ML estimates for materials that may not exist

ML-r2SCAN, from the Fermi surface run on HfNb2Re (Fm-3m) finished: mean plasma frequency = 7.1 eV
ML-r2SCAN run on Co3Ni3Pt2 (R-3m) finished: intraband plasma frequency = 5.9 eV